Surrogate-model predictions

CsCl-type LiTl(100)/cubic BaF2(110); ML-predicted r²SCAN+rVV10 (remark: this method failed a lab check: work of separation); work of separation W_sep 0.77 J/m^2
P63/mmc SrAgP(10-12) on P42/nmc HgI2(001); ML-predicted r²SCAN+rVV10; work of separation W_sep 1.05 J/m^2